Surrogate-model predictions

At the estimated HSE06 level, a nearest-neighbor As_N–Sr_Ga pair in wurtzite GaN in P6_3mc, no. 186 shows a pair binding energy for neutral pair from neutral constituents (> 0 is attractive) of 0.32 eV.